Formula; Theory; Valence band offset ΔEv (positive if lower in InSe) [eV]
R-3m MgB9N(10-11) on P-6m2 InSe(0001); ML-r²SCAN+rVV10 with HSE06 band edges; 0.05